1. K2BeF4 in R-3: ML-r2SCAN Fröhlich polaron coupling constant for holes 26
2. DyHg in Pm-3m: ML-r2SCAN volume-normalised absorption cross-section of a small spherical particle in water over 400–700 nm 16 μm²/μm³
3. SrMoON2 in P1: ML-r2SCAN shifted to the HSE06 gap photon energy hν at the 10 per micron onset of direct absorption 2.2 eV
4. RhCrO4 in P21/c: ML-r2SCAN vibrational free energy at 50 K 78 meV atom⁻¹
5. BaCa$_{2}$Ga$_{2}$Al$_{3}$ in P6$_{3}$/mmc: ML-r2SCAN mean imaginary dielectric constant ε₂ due to interband transitions at wavelengths of 800 to 2500 nm 31
6. W$_{2}$NiRh in Pmm2: ML-r2SCAN imaginary dielectric function ε$_{2}$ (interband only) at 1.25 eV 35
7. GeTa$_{2}$O$_{7}$ in P2$_{1}$: ML-r2SCAN+U largest effective e$_{31}$ of a substrate-clamped film 0.9 C m⁻²
8. I4/mmm Ba$_{2}$PbO$_{4}$(112) on an I4$_{1}$/a HfGeO$_{4}$(112) substrate: ML-r2SCAN+rVV10 with HSE06 band edges band offset CBM(Ba$_{2}$PbO$_{4}$) − CBM(HfGeO$_{4}$) -3.2 eV
9. Ga$_{5}$PN$_{4}$ in R-3m: ML-r2SCAN Debye temperature from the mean lattice vibrational frequency 642 K
10. CaAu2GaFe in P4/nmm: ML-r2SCAN ρ$_{0λ}$ along the best axis 15 ×10⁻¹⁶ Ω m²
11. AcSeCl in Pnma: ML-r2SCAN with spin–orbit coupling r2SCAN+SOC band gap 2.3 eV
12. R3m NiS(02-21) on I-42d AgAlS2(110): ML-r2SCAN+rVV10 with HSE06 band edges (remark: this method failed a lab check) p-type SBH 1.4 eV
13. K$_{3}$NaMg$_{3}$Au$_{9}$Se$_{4}$S$_{4}$ in P-1: ML-HSE06 predicted minimum direct energy gap 1.6 eV
14. Mg$_{2}$Cu$_{10}$Si$_{12}$Ni$_{5}$Sn$_{4}$ in Pm: ML-r2SCAN atomic volume 15 Å3/atom
15. CsMg$_{6}$In$_{5}$Te$_{14}$ in P1: ML-r2SCANh mass density 4.5 g/cm3
16. AgTl2GaTe4 in I-42m: ML-r2SCAN with spin–orbit coupling spin splitting ΔE$_{VB}$ 13.9 meV